Estimates from a network trained on simulations for possibly hypothetical materials (not simulated directly)

formula, space group, functional, remark, result
Mg2PdGa8(001), P4/mmm, ML-DFT-r2SCAN, -, surface energy 0.7 J/m2
TiNbO3N, P1, ML-r²SCAN+rVV10, without LO-TO splitting, maximum zone-center phonon frequency (no LO-TO splitting) 858 cm⁻¹